# Output of a DFT surrogate for materials that may not exist (not simulated directly)

At the ML-DFT (r2SCAN) level, Sc3Pd2Cu7 (R-3m) shows an absorption of a small sphere in water (400 to 700 nm) of 20.8 μm²/μm³.
According to ML-DFT (r2SCAN), orthorhombic AuBa2S4 (No. 44) has an absorption of a small sphere in water (400 to 700 nm) of 10.5 μm²/μm³.
According to ML-DFT (r2SCAN), tetragonal Ru2HfSn (No. 123) has an absorption of a small sphere in water (400 to 700 nm) of 8.18 μm²/μm³.
According to ML-DFT (r2SCAN), HfIr4Zn8 (I4/mmm) has an absorption of a small sphere in water (400 to 700 nm) of 21.7 μm²/μm³.
According to ML-DFT (r2SCAN), cubic BaYPd4 (No. 216) has an absorption of a small sphere in water (400 to 700 nm) of 15.4 μm²/μm³.
According to ML-DFT (r2SCAN), tetragonal TaNbMoMn (No. 99) has an absorption of a small sphere in water (400 to 700 nm) of 10.0 μm²/μm³.
According to ML-DFT (r2SCAN), Sr3Ru4Ga4 (Immm) has an absorption of a small sphere in water (400 to 700 nm) of 19.1 μm²/μm³.
At the ML-DFT (r2SCAN) level, tetragonal Sr2PtV3Si4 (No. 115) shows an absorption of a small sphere in water (400 to 700 nm) of 14.8 μm²/μm³.
At the ML-DFT (r2SCAN) level, tetragonal ZrRuIr2 (No. 123) shows an absorption of a small sphere in water (400 to 700 nm) of 12.1 μm²/μm³.
At the ML-DFT (r2SCAN) level, monoclinic Ta5Rh (No. 12) shows an absorption of a small sphere in water (400 to 700 nm) of 12.7 μm²/μm³.
According to ML-DFT (r2SCAN), monoclinic Ga6Fe3TeS6 (No. 12) has an absorption of a small sphere in water (400 to 700 nm) of 8.87 μm²/μm³.
According to ML-DFT (r2SCAN), hexagonal H3SnN2 (No. 194) has an absorption of a small sphere in water (400 to 700 nm) of 10.2 μm²/μm³.